Task: estimate the ML-r2SCAN result for Ag₁₁ZnCa₄Sr₂ (R-3).
Answer: free-carrier plasma frequency 3.53 eV

Q: What does ML-r2SCAN give for Al15Co2NiRh12 (F-43m)?
A: The free-carrier plasma frequency is 3.83 eV.

Q: What does ML-r2SCAN give for RhAg₂Al₄La (P4/mbm)?
A: The free-carrier plasma frequency is 4.53 eV.

Task: estimate the ML-r2SCAN result for Cu₂CrV₃ (P4/mmm).
Answer: free-carrier plasma frequency 3.49 eV

Q: What does ML-r2SCAN give for Zn₄CoRh₃Sr₂ (P-4m2)?
A: The free-carrier plasma frequency is 2.67 eV.

Task: estimate the ML-r2SCAN result for WTi (Pbcm).
Answer: free-carrier plasma frequency 3.26 eV

Task: estimate the ML-r2SCAN result for Ti₉C₆Sb₂ (P-31m).
Answer: free-carrier plasma frequency 2.99 eV

Q: What does ML-r2SCAN+U give for Sr2NiTaO6 (I4/m)?
A: The free-carrier plasma frequency is 1.92 eV.

Task: estimate the ML-r2SCAN result for Al₄TaTi (I-4m2).
Answer: free-carrier plasma frequency 3.28 eV

Q: What does ML-r2SCAN give for In₂Zn₂La (I4/mmm)?
A: The free-carrier plasma frequency is 4.72 eV.

Q: What does ML-r2SCAN+rVV10 give for Ag14Sn8Bi3Sb7Te28 (P2/m)?
A: The free-carrier plasma frequency is 1.51 eV.

Q: What does ML-r2SCAN give for ScCoBC (P4/nmm)?
A: The free-carrier plasma frequency is 3.27 eV.